Machine-learning estimates, not calculations

Task: estimate the ML-estimated HSE06 result for the Be_i defect next to the Ga_Ge substitutional defect in diamond-cubic Ge.
Answer: energy gain upon Ga_Ge(-1) + Be_i(+2) → Ga_Ge–Be_i(+1) 0.87 eV